# Output of a DFT surrogate for known or invented materials (not simulated directly)

Within ML-r²SCAN+U shifted to the HSE06 gap, SrFeSi₂O₆ (C2/c, monoclinic) is found to have an onset of direct absorption at 10 per μm of 6.32 eV.